Surrogate-model predictions

ML-r²SCAN+rVV10 gives a BaCO3(101) (Pnma)/ZrS3(001) (P21/m) stack a work of separation of 0.28 J/m².